Surrogate-model predictions

monoclinic Ni₃Sn₄(100) on a cubic MgS(100) substrate | ML-r²SCAN+rVV10 (remark: this method failed a lab check: work of separation) | work of separation: 1.09 J/m²
fluorite-structured PbF₂(110)/Zr(0001) interface | ML-r²SCAN+rVV10 (remark: this method failed a lab check: a work of adhesion's change between two substrates) | work of separation: 2.48 J/m²